Estimates, from a fitted model

# ML-estimated band gap energy [electron-volts]; ML-estimated bulk modulus B [GPa]; ML-estimated enthalpy of formation ΔH_f [eV atom⁻¹]; ML-estimated hardness H [GPa]; ML-estimated melting temperature T_m [K]
Ag2Mn3S4: 2.01 57 -0.71 1.44 1300
BaZr0.8Fe0.2O3: 2.83 150 -3.39 9.1 2300
BaIn4GeSe9: 1.95 33.3 -0.86 2.59 1200
Y4Si3O12: 7.05 141 -3.67 8.9 2200
Tl4PbS3: 0.85 24.1 -0.38 0.64 830
LaIn3Rh4Se9: 0.65 78 -0.73 2.99 1300
N0.97C0.03: 7.38 3.48 0.30 0.471 92
SrRu0.25Pd0.75F6: 2.45 45.2 -2.57 2.70 870
Y4AlSbS9: 2.14 64 -1.83 3.68 1500
BaPS2.99Se0.01: 4.22 30.3 -1.43 1.95 1200
NdV0.9P0.1O4: 3.56 116 -3.17 5.7 2000
KHoCdSe3: 2.50 29.7 -1.53 1.34 1400
PrCuTeO: 2.30 75 -1.97 3.93 1700
AlN0.9As0.1: 4.71 183 -1.49 15.4 2400
Sr2NiSO6 (I4/m, No. 87): 3.99 113 -2.38 6.6 1600
SiSnS3: 2.56 20.5 -0.68 1.21 940
ZnSc2S1.1Se2.9: 1.53 72 -1.66 3.22 1600
BaAl2GeS6: 3.53 38.4 -1.37 4.70 1300
CdPbO3: 1.95 136 -1.14 3.77 1400
Cs4MnBr6: 4.91 14.0 -1.89 0.410 820
LiIn0.93Fe0.07O2: 3.28 118 -1.99 4.56 1700
CoCuS2: 0.62 98 -0.46 3.14 1300
Ba0.99Mg0.01La2Te4 (Pnma, No. 62): 1.48 40.0 -1.86 1.86 1700
HoCaPO: 2.13 92 -2.63 7.0 2200
Ca3Sc2Sb4Te3S9: 1.06 40.2 -1.21 1.34 1200
Y0.8Sc0.2O1.4H0.2: 4.88 140 -3.62 9.6 2200
AlCoCl4: 3.35 16.3 -1.46 1.63 640
Ga0.45Al8.55AgTe14: 1.68 31.2 -0.58 2.29 1200
Zn3.4Mn0.6B6SeO12: 5.36 182 -2.36 10.8 1500
K3Nb2AsS11: 2.06 19.7 -0.91 1.29 920
NaMg4As3: 1.54 41.1 -0.73 3.04 1400
Rb4PbCl6: 4.30 14.1 -1.92 0.395 840